# Estimates from a network trained on simulations for materials that may not exist (not first-principles results)

Q: What does ML-r2SCAN+rVV10 give for amorphous S65Nb35 oxide (remark: a learned potential made the glass)?
A: The energy of formation from the elements is -2.08 eV atom⁻¹.

Q: What does ML-r2SCAN, quasi-harmonic to first order give for As1 Fe1 P1 (No. 14)?
A: The r2SCAN-calculated average linear thermal expansivity at room temperature is 7.2 ppm/°C.